Q: What does ML-r²SCAN give for Sr2IrPO6 (Cc, #9)?
A: The K/μ is 2.47.

Q: What does ML-r²SCAN give for Mn6Ga5 (C2/m, #12)?
A: The K/μ is 1.44.

Q: What does ML-r²SCAN give for BaSr3Er8Se16 (C2/m)?
A: The K/μ is 1.93.

Q: What does ML-r²SCAN give for La2RuAu (P4/mmm, #123)?
A: The K/μ is 4.48.

Task: estimate the ML-r²SCAN result for RbTlCdF4 (I4mm, #107).
Answer: K/μ 3.01

Task: estimate the ML-r2SCAN+rVV10 result for DySI (Pmmn, #59).
Answer: K/μ 1.45

Task: estimate the ML-r²SCAN result for La2RhIr3Sn4 (P-4m2, #115).
Answer: K/μ 3.89

Q: What does ML-r²SCAN give for Cs2Na3LiF6 (P-1)?
A: The K/μ is 2.15.

Q: What does ML-r2SCAN+U give for FeV6As3O24 (R3, #146)?
A: The K/μ is 1.32.

Q: What does ML-r2SCAN+U give for RbNiI3 (Pa-3, #205)?
A: The K/μ is 2.14.

Task: estimate the ML-r²SCAN result for CsZr28Se30 (Pmm2, #25).
Answer: K/μ 1.66

Q: What does ML-r2SCAN+rVV10 give for CsRbSnSe3 (C2/m, #12)?
A: The K/μ is 2.48.